Values estimated by a neural network for real and hypothetical materials:

formula, symmetry, theory, high-frequency dielectric constant ε∞
monoclinic lutetium zinc oxide LuZn₂O₄, "C2/c, No. 15", ML-r2SCAN and PBEsol+U, 6.04
LiBiS2, P-3m1, ML-HSE06, 8.6
monoclinic sodium lithium vanadium oxide NaLiV₂O₆, "C2/c, No. 15", ML-r2SCAN, 3.37
Ba6PdO8, Fm-3m, ML-HSE06, 3.90
monoclinic calcium selenide, "Cm, No. 8", ML-HSE06, 4.74
ErInO4, P21/c, ML-r2SCAN, 4.22
monoclinic In₃Cu₄Si₄PSO₃, "Pm, No. 6", ML-r2SCAN, 11.1
Cs4MnCl6, P4/mnc, ML-HSE06, 2.59